Surrogate-model predictions

cubic ScPt₃(100)/hexagonal PbI₂(0001) interface
functional: surrogate r2SCAN+rVV10
remark: this method failed a lab check: work of separation
ideal work of separation (W_sep): 0.93 J/m2

I4/mcm Ta5Si3(101) on Pm-3m PrB6(111)
functional: surrogate r2SCAN+rVV10
ideal work of separation (W_sep): 3.01 J/m2

orthorhombic PbO(100)/orthorhombic CaCl₂(010) interface
functional: surrogate r2SCAN+rVV10
ideal work of separation (W_sep): 0.21 J/m2

Pm-3m PrHg(100) on P6/mmm NbB2(0001)
functional: surrogate r2SCAN+rVV10
ideal work of separation (W_sep): 3.82 J/m2

CoAl(110) on SrSnO3(001) (orthorhombic perovskite structure)
functional: surrogate r2SCAN+rVV10
remark: this method failed a lab check: a work of adhesion's change between two substrates
separation work: 2.42 J/m2

hcp Os(101̄1)/tetragonal ScPO₄(110) interface
functional: surrogate r2SCAN+rVV10
remark: this method failed a lab check: work of separation
ideal work of separation (W_sep): 1.06 J/m2

tetragonal Zr₂Ni(101)/hexagonal Ti(101̄0) interface
functional: surrogate r2SCAN+rVV10
ideal work of separation (W_sep): 3.77 J/m2

hcp Lu(0001)/monoclinic Ta₂O₅(100) interface
functional: surrogate r2SCAN+rVV10
remark: this method failed a lab check: work of separation
ideal work of separation (W_sep): 2.95 J/m2

W-terminated W₂B(001) (CuAl2 structure) covered by Sc(0001)
functional: surrogate r2SCAN+rVV10
remark: this method has passed no lab check, and failed one on pairs that react
separation work: 4.54 J/m2

P63/mmc Zn(0001) on Cmcm TaB(111)
functional: surrogate r2SCAN+rVV10
ideal work of separation (W_sep): 2.74 J/m2

P-3m1 TiS2(0001) on F-43m ZnTe(110)
functional: surrogate r2SCAN+rVV10
ideal work of separation (W_sep): 0.23 J/m2

Ni₂B(112) (CuAl2 structure) covered by TiAl(101)
functional: surrogate r2SCAN+rVV10
remark: this method has passed no lab check, and failed one on pairs that react
separation work: 4.41 J/m2